Estimates, from a fitted model

Columns: ML-estimated formation enthalpy per atom [eV/atom]; ML-estimated volume per atom [Å³/atom]; ML-estimated melting point T_m [kelvin]; ML-estimated linear thermal expansion coefficient [10⁻⁶/K]
Rb1.71K0.29NiO2 [I4/mmm] is -1.35, 22.5, 1080, 27
Be1 C1 N2 is -0.49, 9.60, 1327, 10
Al8 Mn4 Tb1 is -0.33, 15.37, 1539, 13
Br6 Zn1 Zr1 is -1.46, 30.5, 727, 26
Fe4 P1 is -0.23, 11.62, 1311, 10
Sn1 Ti4 is -0.30, 17.76, 1725, 11
Mo15 Te19 is -0.28, 25.1, 1171, 13
Ca2Te3 is -1.39, 32.1, 1315, 17
CaW0.92Mo0.08O4 [I4_1/a] is -2.77, 13.05, 1703, 13
Be2 O7 Ta2 is -3.04, 10.38, 1812, 5.4
F1 Ga1 O4 Si1 Sr1 is -3.15, 11.98, 1765, 9
S6 Sb2 Te1 is -0.15, 24.9, 753, 17
Hg1 Ir1 [Pbca] is 0.24, 16.85, 1326, 11
CdHClS is -0.77, 19.81, 717, 18
In1 Ti3 is -0.19, 18.08, 1691, 11
Cu0.92Na0.08AsO5.5H4 is -1.15, 9.65, 744, 13